These calculated values have been blurred a little, so none is exact.

Based on approximate r2SCAN+rVV10 with HSE06 band edges, the valence band offset of HfS2 with respect to ScOBr for a ScOBr/HfS2 heterobilayer (remark: this method failed a lab check: barrier for holes) is estimated at 1.12 eV.
The value we adopt for the approximate r2SCAN+rVV10 with HSE06 band edges valence band offset of WTe2 with respect to PtSe2 of a PtSe2/WTe2 heterobilayer (remark: this method failed a lab check: barrier for holes) is about 0.70 eV.
At the approximate r2SCAN+rVV10 with HSE06 band edges level, the valence band offset of BiTeBr with respect to GeH for a GeH/BiTeBr heterobilayer (remark: unreliable, as it has next to no gap; this method failed a lab check: barrier for holes) is -1.70 eV.
The predicted valence band offset of MoSi2N4 with respect to In2Se3-tet for an In2Se3-tet/MoSi2N4 heterobilayer (remark: this method failed a lab check: barrier for holes), using approximate r2SCAN+rVV10 with HSE06 band edges, is -0.7 eV.
As for a GaTe/BiTeI heterobilayer (remark: this method failed a lab check: barrier for holes), the valence band offset of BiTeI with respect to GaTe with approximate r2SCAN+rVV10 with HSE06 band edges comes out at about -0.6 eV.
The valence band offset of MoSSe with respect to GaSe that approximate r2SCAN+rVV10 with HSE06 band edges assigns to GaSe on MoSSe (remark: this method failed a lab check: barrier for holes) is about 0.75 eV.
Based on approximate r2SCAN+rVV10 with HSE06 band edges, the valence band offset of ZrSe3 with respect to WS2 for a WS2/ZrSe3 heterobilayer (remark: this method failed a lab check: barrier for holes) is estimated at about -0.01 eV.
Based on approximate r2SCAN+rVV10 with HSE06 band edges, the valence band offset of MoTeS with respect to WSSe for a WSSe/MoTeS heterobilayer (remark: this method failed a lab check: barrier for holes) is estimated at -0.85 eV.
Applied to a Mo0.25W0.75S2/MoSi2N4 heterobilayer (remark: this method failed a lab check: barrier for holes), approximate r2SCAN+rVV10 with HSE06 band edges gives the valence band offset of MoSi2N4 with respect to Mo0.25W0.75S2 as about -0.77 eV.
In this work, the valence band offset of GeSe with respect to Ca(OH)2 for a Ca(OH)2/GeSe heterobilayer (remark: this method failed a lab check: barrier for holes) at the approximate r2SCAN+rVV10 with HSE06 band edges level is 0.82 eV.
For a MoSe2/phosphorene heterobilayer (remark: this method failed a lab check: barrier for holes), the approximate r2SCAN+rVV10 with HSE06 band edges valence band offset of phosphorene with respect to MoSe2 is about 0.45 eV.
Applied to a MoTeS/MoSe2 heterobilayer (remark: this method failed a lab check: barrier for holes), approximate r2SCAN+rVV10 with HSE06 band edges gives the valence band offset of MoSe2 with respect to MoTeS as about 0.74 eV.
With the approximate r2SCAN+rVV10 with HSE06 band edges functional, the valence band offset of GeSe with respect to CdPSe3 for CdPSe3 on GeSe (remark: this method failed a lab check: barrier for holes) works out to about 0.7 eV.
Approximate r2SCAN+rVV10 with HSE06 band edges puts the valence band offset of SiH with respect to PbI2 for a PbI2/SiH heterobilayer (remark: this method failed a lab check: barrier for holes) at 1.2 eV.
The approximate r2SCAN+rVV10 with HSE06 band edges valence band offset of TiNBr with respect to MgI2 for a MgI2/TiNBr heterobilayer (remark: this method failed a lab check: barrier for holes) is about -0.4 eV.
Q: What is the approximate r2SCAN+rVV10 with HSE06 band edges valence band offset of GeBi2Te4 with respect to InSe for an InSe/GeBi2Te4 heterobilayer (remark: this method failed a lab check: barrier for holes)? A: about 1.2 eV.
Within approximate r2SCAN+rVV10 with HSE06 band edges, the valence band offset of WSe2 with respect to ZrSSe for a ZrSSe/WSe2 heterobilayer (remark: this method failed a lab check: barrier for holes) comes to 1.28 eV.
For a system consisting of a PtTe2/MoSTe heterobilayer (remark: this method failed a lab check: barrier for holes), the approximate r2SCAN+rVV10 with HSE06 band edges valence band offset of MoSTe with respect to PtTe2 is about -0.35 eV.
